{"formula": "TaN(10-10) (P-6m2)/pyrochlore Ca2Ta2O7(110) stack", "xc": "ML-r2SCAN+rVV10", "remark": "this method failed a lab check", "separation work [J/m2]": 0.89}